Estimated by a model fitted to DFT

crystal & method & remark & work of separation [J/m²] \\
\hline
PaAs$_{2}$(001) [P4/nmm]/TaO$_{2}$(100) [P4$_{2}$/mnm] & estimated r2SCAN+rVV10 & - & 1.65 \\
CuSe$_{2}$(010) [Pnnm]/Ni$_{3}$Sn$_{4}$(001) [C2/m] & estimated r2SCAN+rVV10 & - & 1.2 \\
YPd$_{3}$(111) [Pm-3m]/W$_{2}$C(010) [Pbcn] & estimated r2SCAN+rVV10 & - & 3.9 \\
F-43m InP(110) on Pnma Sr3SiO(100) & estimated r2SCAN+rVV10 & - & 1.39 \\
Li$_{3}$Sb(100) [Fm-3m]/ZnSb$_{2}$O$_{6}$(100) [P4$_{2}$/mnm] & estimated r2SCAN+rVV10 & - & 1.96 \\
Pm-3m YbHg(100) on Pnma HfSi(210) & estimated r2SCAN+rVV10 & - & 2.07 \\
Nb$_{5}$B$_{6}$(010) [Cmmm]/AlSb(110) [F-43m] & estimated r2SCAN+rVV10 & this method failed a lab check: work of separation & 2.95 \\
Ca$_{2}$Sn(100) [Pnma]/ScNbO$_{4}$(010) [P2/c] & estimated r2SCAN+rVV10 & - & 1.13 \\
Pd$_{7}$Se$_{2}$(100) [P2$_{1}$/c]/TiO$_{2}$(101) [P4$_{2}$/mnm] & estimated r2SCAN+rVV10 & this method failed a lab check: work of separation & 0.97 \\
TiB$_{2}$(10-11) [P6/mmm]/Ru$_{2}$B$_{3}$(10-11) [P6$_{3}$/mmc] & estimated r2SCAN+rVV10 & - & 5.06 \\
Ni(111) on LaScO3(100) (orthorhombic perovskite structure) & estimated r2SCAN+rVV10 & this method failed a lab check: a work of adhesion's change between two substrates & 1.57 \\
Pt(100) [Fm-3m]/GaSb(100) [F-43m] & estimated r2SCAN+rVV10 & this method failed a lab check: work of separation & 3.63 \\
RuAl(100) [Pm-3m]/HfSi$_{2}$(010) [Cmcm] & estimated r2SCAN+rVV10 & - & 6.3 \\
TaIr$_{3}$(100) [Pm-3m]/SrPd$_{5}$(0001) [P6/mmm] & estimated r2SCAN+rVV10 & - & 5.49 \\
HoS(100) [Fm-3m]/PdSi(011) [Pnma] & estimated r2SCAN+rVV10 & - & 1.67 \\
TiIr$_{3}$(110) [Pm-3m]/PbO(100) [Pbcm] & estimated r2SCAN+rVV10 & this method failed a lab check: work of separation & 1.34 \\
MoC(10-11) [P-6m2]/Ti$_{2}$InN(0001) [P6$_{3}$/mmc] & estimated r2SCAN+rVV10 & - & 4.9 \\
Cmcm Hf3AlN(021) on C2/c MgGeO3(110) & estimated r2SCAN+rVV10 & this method failed a lab check: work of separation & 1.94 \\
P-6m2 MoP(10-11) on Im-3m Nb(100) & estimated r2SCAN+rVV10 & - & 4.29 \\
VTc(100) [Pm-3m]/LaOF(100) [P4/nmm] & estimated r2SCAN+rVV10 & this method failed a lab check: work of separation & 1.66 \\
P-3m1 CaO2H2(0001) on P63mc GaN(10-10) & estimated r2SCAN+rVV10 & - & 1.03 \\
Immm Ti3B4(001) on Im-3m Mo(100) & estimated r2SCAN+rVV10 & - & 6.61 \\
NbSi$_{2}$(0001) [P6$_{2}$22]/NiTiO$_{3}$(0001) [R-3] & estimated r2SCAN+rVV10 & this method failed a lab check: work of separation & 1.9 \\
Cu$_{3}$Ge(001) [Pmmn]/CsAgO(100) [I4/m] & estimated r2SCAN+rVV10 & this method failed a lab check: work of separation & 0.53 \\